The following values are all machine-learning estimates of the named functional's results, rather than calculations or measurements. Some random noise has been added.

As for an O–Cu defect pair (O_i–Cu_i) in hexagonal lanthanum(III) oxide (P-3m1), the Eb (neutral pair from neutral constituents, isolated defects minus complex) with ML-estimated hybrid DFT (HSE06) comes out at 2.96 eV.
System: the $\mathrm{Mn_{Si}}$-$\mathrm{Bi_{N}}$ complex in β-Si$_{3}$N$_{4}$; functional: ML-estimated hybrid DFT (HSE06); binding energy (positive if they attract) (between neutral defects): 2.2 eV.
When Ge substituting for Ga neighboring C substituting for P (Ge_Ga–C_P) in gallium phosphide (GaP) is treated with ML-estimated hybrid DFT (HSE06), the binding energy Eb (neutral pair from neutral constituents, energy released on pairing) is about 2.02 eV.
Modelling Cd on Sn's site next to Si on O's site in rutile SnO2 (P42/mnm) with ML-estimated hybrid DFT (HSE06), one finds that the association energy (energy released on pairing) for neutral pair from neutral constituents is 3.56 eV.
With exchange and correlation described by ML-estimated hybrid DFT (HSE06), the association energy (positive if bound) for neutral pair from neutral constituents for Au on Ti's site next to Bi on O's site in rutile TiO2 (P42/mnm) is 3.7 eV.
For the binding energy E_b for neutral pair from neutral constituents (> 0 is attractive) for the complex formed by Bi on the Si site and As on the Si site (BiSi–AsSi) in β-Si3N4, the ML-estimated hybrid DFT (HSE06) value is 1.85 eV.
For reference, the ML-estimated hybrid DFT (HSE06) binding energy E<sub>b</sub> (neutral pair from neutral constituents, positive = bound) for a bromine substitutional on sulfur neighboring a carbon substitutional on zinc in zincblende zinc sulfide (F-43m) is 1.33 eV.
At the ML-estimated hybrid DFT (HSE06) level, the Eb (positive means attraction) for neutral pair from neutral constituents for the La-Mn pair (La_Ga–Mn_i) in CuAu-I ordered In0.5Ga0.5As (compositionally ordered alloy) is 0.6 eV.
For reference, the ML-estimated hybrid DFT (HSE06) E_bind (neutral pair from neutral constituents, energy cost of separating the pair) for a Va_O-Co_i pair in monoclinic hafnium dioxide is 1.7 eV.
Next is a zirconium-for-titanium substitution adjacent to the scandium interstitial (Zr_Ti–Scᵢ) in anatase TiO₂, where ML-estimated hybrid DFT (HSE06) puts the E_bind (neutral defects, energy released on pairing) at 0.33 eV.
According to ML-estimated hybrid DFT (HSE06), the binding energy (positive if they attract) (between neutral defects) for Ca on La's site next to Sb on La's site in rhombohedral LaAlO3 (R-3c) equals 4.2 eV.
Entry for Na in an interstitial position paired with W in an interstitial position in monoclinic ZrO2: ML-estimated hybrid DFT (HSE06) binding energy of the complex for neutral pair from neutral constituents (> 0 is attractive) = 0.4 eV.
